Q: What does ML-r2SCAN give for Lu$_5$Pb$_4$ (P6$_3$/mcm)?
A: The ε$_2$^inter(0.75 eV) is 32.5.

Task: estimate the ML-r2SCAN+rVV10 result for Al$_3$InPrSn (C2/m).
Answer: V/N 22.6 Å^3/atom

Task: estimate the ML-r2SCAN shifted to the HSE06 gap result for Tl2PbCu(NO2)6 (Fmmm).
Answer: ideal solar cell efficiency for a 0.5 μm thick absorber with direct absorption only 11.7 %

Q: What does ML-r2SCAN shifted to the HSE06 gap give for NaAg3Cr2O8 (P-3m1)?
A: The direct optical absorption onset E$_{onset}$ at 1 μm⁻¹ is 3.00 eV.